Machine-learning estimates, not calculations

Formula & Symmetry & System & Functional & Result \\
\hline
monoclinic Ga2O3 & - & La on the Ga sublattice and an interstitial Co atom side by side & estimated HSE06 & binding energy (positive if they attract) (Fermi level at the conduction band's bottom) 0.04 eV \\
bulk 2H-WSe2 & - & interstitial selenium beside lithium substituting for tungsten & ML-predicted HSE06 & binding energy (positive if they attract) (Li_W(-3) + Se_i(0) → Li_W–Se_i(-3)) 0.42 eV \\
monoclinic HfO2 & P21/c & scandium on the hafnium site beside bromine in place of one oxygen atom & ML-estimated HSE06 & E_B (neutral) 5.44 eV \\
wurtzite GaN & - & Cl_N-Hf_Ga pair & ML-predicted HSE06 & pair binding energy (Cl_N(+2) + Hf_Ga(+1) → Cl_N–Hf_Ga(+3)) -1.14 eV \\
quartz (SiO2) & P3221 & I on O's site next to interstitial C & ML-predicted HSE06 & stabilization energy of the pair in I_O(+1) + C_i(+2) → I_O–C_i(+3) -1.07 eV \\
3C-SiC & - & 1NN complex of Sc at a site normally held by Si with Bi on the Si sublattice & ML-HSE06 & binding energy (positive if they attract) (Bi_Si(+1) + Sc_Si(0) → Bi_Si–Sc_Si(+1)) 0.07 eV \\
zinc-blende InP & - & silicon atom occupying a phosphorus site paired with zinc at an indium site & ML-estimated HSE06 & binding energy of the -2 complex -0.39 eV \\
zinc-blende GaAs & F-43m & nearest-neighbor pair of Be on the Ga site and B at a Ga site & estimated HSE06 & binding energy (positive if they attract) (B_Ga(0) + Be_Ga(-1) → B_Ga–Be_Ga(-1)) -0.07 eV \\
diamond cubic Si & - & interstitial F next to interstitial Ni & surrogate HSE06 & binding energy (positive if they attract) (between neutral defects) 0.21 eV \\
β-Si3N4 & - & Ag substituting for Si next to the Sn-on-Si substitution & estimated HSE06 & binding energy (positive if they attract) (Ag_Si(0) + Sn_Si(0) → Ag_Si–Sn_Si(0)) 0.17 eV \\
sapphire (Al2O3) & - & As substituting for Al next to Si replacing an Al atom & ML-estimated HSE06 & binding energy of the pair in charge state +2 -0.27 eV \\
zinc-blende GaP & - & Y-on-Ga substitution adjacent to the N_P substitutional defect & ML-predicted HSE06 & pair binding energy for a Fermi level at the conduction band's bottom 0.61 eV \\